Surrogate-model predictions

## wurtzite GaN in P63mc, Y_Ga substitution beside carbon in place of one nitrogen atom
ML-HSE06 results
binding energy for C_N(-1) + Y_Ga(0) → C_N–Y_Ga(-1): -0.43 eV

## β-Si3N4 in P63/m, nearest-neighbor pair of a Na atom at an interstitial site and a C atom occupying a Si site
surrogate HSE06 results
E_B (neutral): 2.81 eV

## B4 ZnO, sodium on the zinc site next to a rhenium atom occupying a zinc site
ML-estimated HSE06 results
neutral complex dissociation energy: 3.12 eV

## baddeleyite-type HfO2, O vacancy paired with interstitial Li
ML-predicted HSE06 results
binding energy of the complex formed via v_O(+2) + Li_i(+1) → v_O–Li_i(+3): -0.17 eV

## SiGe, ordered as zinc blende (the real alloy is random), Se_Si-Sn_Ge complex
ML-estimated HSE06 results
binding energy (positive if they attract) (Fermi level at mid-gap): 0.2 eV

## c-BN, Ca_B-In_B pair
surrogate HSE06 results
complex binding energy for total charge +2: 0.59 eV

## diamond cubic elemental silicon in Fd-3m, no. 227, interstitial vanadium adjacent to a palladium substitutional
ML-HSE06 hybrid DFT results
binding energy (positive if they attract) (Pd_Si(0) + vanadium_i(+1) → Pd_Si–vanadium_i(+1)): 1.26 eV

## crystalline InGaZnO4, with Ga and Zn ordered in rows, W_Ga substitutional defect immediately neighbouring Ge at a site normally held by In
ML-estimated HSE06 results
neutral complex dissociation energy: -0.29 eV

## zinc-blende InP, Hf on In's site next to Se on P's site
ML-estimated HSE06 results
binding energy in the neutral charge state: -0.42 eV

## 4H-SiC, Li on the C sublattice with B occupying one C site as its nearest neighbour
surrogate HSE06 results
binding energy (positive if they attract) (between neutral defects): 1.61 eV

## rock-salt MgO, Y on Mg's site next to interstitial Fe
ML-HSE06 results
binding energy, neutral complex from neutral partners: 0.53 eV

## hexagonal La2O3 in P-3m1, Ta on La's site next to a vacancy of O
ML-predicted HSE06 results
binding energy (positive if they attract) (Ta_La(0) + v_O(0) → Ta_La–v_O(0)): 0.42 eV